A fitted model's guesses for known or invented materials.

ML-DFT (r2SCAN) run on monoclinic FeNiPr2 (P21/m) finished: formation energy = 0.00 eV per atom
ML-r2SCAN+rVV10 run on C4H14CdCl2N2O5S (P21) finished: formation energy = -0.70 eV per atom
ML-DFT (r2SCAN) run on filled skutterudite Ru4CaAs12 finished: formation energy = -0.46 eV per atom
ML-DFT (r2SCAN) run on trigonal Mg3Sr2S5 (P3) finished: formation energy = -1.90 eV per atom